Machine-learning estimates, not calculations

surrogate r2SCAN+rVV10 predicts that a film of orthorhombic HfSi₂ (001) on rhombohedral BaTiF₆ (10-10) (remark: this method failed a lab check: work of separation) has an interface separation energy of 0.68 J/m^2.
surrogate r2SCAN+rVV10 predicts that a film of cubic Co (100) on cubic ErMg (110) has an interface separation energy of 3.29 J/m^2.
surrogate r2SCAN+rVV10 predicts that a film of rhombohedral Ga₂O₃ (0001) on monoclinic XeF₃ (10-1) has an interface separation energy of 0.57 J/m^2.
surrogate r2SCAN+rVV10 gives a film of hexagonal TaSi₂ (10-10) on cubic SrTiO₃ (100) (remark: this method failed a lab check: work of separation) an interface separation energy of 1.99 J/m^2.